Task: estimate the ML-hybrid DFT (HSE06) result for a nitrogen substitutional on oxygen in Sr₂MnO₃ (Pnma, orthorhombic) (remark: further charges may be stable).
Answer: (0/-) CTL above the VBM 1.64 eV

Task: estimate the ML-hybrid DFT (HSE06) result for a carbon substitutional on silicon in Si₃N₄ (P31c, trigonal) (remark: further charges may be stable).
Answer: (0/-) CTL above the VBM 4.48 eV

Q: What does ML-hybrid DFT (HSE06) give for Cr on Ge's site in Ge3N4 (P63/m) (remark: further charges may be stable)?
A: The (0/-) CTL above the VBM is 2.83 eV.

Q: What does ML-r2SCAN+rVV10 with HSE06 band edges give for a germanium vacancy in MgCdGeTe₄ (I-4, tetragonal) (remark: further charges may be stable)?
A: The (0/-) CTL above the VBM is 1.19 eV.

Q: What does ML-DD-RSH-CAM give for Ca on Al's site in AlVO4 (P-1) (remark: further charges may be stable)?
A: The (0/-) CTL above the VBM is 2.03 eV.

Task: estimate the ML-r2SCAN with HSE06 band edges result for a hafnium vacancy in HfO₂ (P2₁/c, monoclinic) (remark: further charges may be stable).
Answer: (0/-) CTL above the VBM 1.47 eV

Q: What does ML-r2SCAN with HSE06 band edges give for a carbon substitutional on sulfur in CuInSiS₄ (I-4, tetragonal) (remark: further charges may be stable)?
A: The (0/-) CTL above the VBM is 1.46 eV.

Q: What does ML-r2SCAN+rVV10 with HSE06 band edges give for a nitrogen substitutional on tellurium in Si₂Te₃S (Cm, monoclinic) (remark: further charges may be stable)?
A: The (0/-) CTL above the VBM is 0.51 eV.

Q: What does ML-DD-RSH-CAM give for Li on Zn's site in Zn2TaN3 (Cmc21) (remark: further charges may be stable)?
A: The (0/-) CTL above the VBM is 0.59 eV.

Q: What does ML-hybrid DFT (HSE06) give for a hafnium substitutional on niobium in fergusonite ErNbO₄ (remark: further charges may be stable; 4f levels left out)?
A: The (0/-) CTL above the VBM is 0.78 eV.

Q: What does ML-hybrid DFT (HSE06) give for a lithium substitutional on cadmium in Cu₂CdGeS₄ (Pmn2₁, orthorhombic) (remark: further charges may be stable)?
A: The (0/-) CTL above the VBM is 0.08 eV.

Q: What does ML-r2SCAN with HSE06 band edges give for an yttrium antisite on the lanthanum site in La₃YO₆ (R-3, rhombohedral) (remark: further charges may be stable)?
A: The (0/-) CTL above the VBM is 5.32 eV.

Q: What does ML-r2SCAN with HSE06 band edges give for a germanium substitutional on arsenic in Ta₄Co₅As₅ (I-4, tetragonal) (remark: further charges may be stable)?
A: The (0/-) CTL above the VBM is 0.97 eV.

Task: estimate the ML-r2SCAN+rVV10 with HSE06 band edges result for a cadmium antisite on the tin site in Ag₂CdSnO₄ (Pc, monoclinic) (remark: further charges may be stable).
Answer: (0/-) CTL above the VBM 0.65 eV

Task: estimate the ML-r2SCAN with HSE06 band edges result for a silicon substitutional on phosphorus in CeFe₄P₁₂ (Im-3, cubic) (remark: further charges may be stable).
Answer: (0/-) CTL above the VBM 0.05 eV

Task: estimate the ML-r2SCAN with HSE06 band edges result for a fluorine substitutional on oxygen in Gd₂GeBi₆As₂O₁₉ (P2₁/c, monoclinic) (remark: further charges may be stable).
Answer: (0/-) CTL above the VBM 3.10 eV

Q: What does ML-r2SCAN with HSE06 band edges give for an aluminum substitutional on titanium in Ba₄PtTi₂O₁₀ (Cmce, orthorhombic) (remark: further charges may be stable)?
A: The (0/-) CTL above the VBM is 0.86 eV.

Task: estimate the ML-r2SCAN with HSE06 band edges result for N on Bi's site in BiGaSeO6 (P312) (remark: further charges may be stable).
Answer: (0/-) CTL above the VBM 1.41 eV

Q: What does ML-r2SCAN with HSE06 band edges give for Sn on O's site in CaSnO3 (R-3c) (remark: further charges may be stable)?
A: The (0/-) CTL above the VBM is 3.61 eV.

Q: What does ML-r2SCAN with HSE06 band edges give for Ti on Ta's site in SrLaMgTaO6 (Pc) (remark: further charges may be stable)?
A: The (0/-) CTL above the VBM is 1.12 eV.

Q: What does ML-r2SCAN+rVV10 with HSE06 band edges give for interstitial H in Ge2TeSe (Pm) (remark: further charges may be stable)?
A: The (0/-) CTL above the VBM is 0.00 eV.

Task: estimate the ML-DD-RSH-CAM result for O vacancy in LaInIrO6 (P-31c) (remark: further charges may be stable).
Answer: (0/-) CTL above the VBM 2.30 eV

Task: estimate the ML-hybrid DFT (HSE06) result for a magnesium substitutional on gallium in GaAs (F-43m, cubic) (remark: further charges may be stable).
Answer: (0/-) CTL above the VBM 0.02 eV

Task: estimate the ML-hybrid DFT (HSE06) result for a tin substitutional on bismuth in Zr₂Pt₂GaBi (I-42d, tetragonal) (remark: further charges may be stable).
Answer: (0/-) CTL above the VBM 0.02 eV